Surrogate-model predictions

crystal  symmetry  case  functional  result
baddeleyite-type hafnia  -  Li–Sr complex (Li_Hf–Sr_Hf)  surrogate hybrid DFT (HSE06)  pair binding energy (E_F = E_v + E_g/2, isolated defects minus complex) -0.89 eV
hexagonal lanthana  P3̄m1, trigonal  Sb–F complex (Sb_La–Fᵢ)  ML-estimated hybrid DFT (HSE06)  pair binding energy (n-type limit, E_F = E_c, isolated defects minus complex) 0.17 eV
monoclinic zirconium dioxide  -  P–H complex (P_Zr–Hᵢ)  estimated hybrid DFT (HSE06)  pair binding energy (E_F = E_v + E_g/2, isolated defects minus complex) 0.56 eV
diamond cubic silicon  -  Ag–Li complex (Ag_Si–Liᵢ)  ML-hybrid DFT (HSE06)  pair binding energy (Ag_Si²⁻ + Liᵢ⁺ → (Ag_Si–Liᵢ)⁻, isolated defects minus complex) 1.2 eV